Estimated by a model fitted to DFT

| formula | system | theory | migration barrier [eV] |
|---|---|---|---|
| hexagonal lanthanum sesquioxide | interstitial vanadium diffusion, charge state 0 | ML-predicted HSE06 | 1.28 |